| compound | space group | functional | sound velocity v<sub>T</sub> (shear mode) [km/s] |
|---|---|---|---|
| Ag1 Mg1 Pt1 Zn1 | F-43m, #216 | ML-DFT-r2SCAN | 1.67 |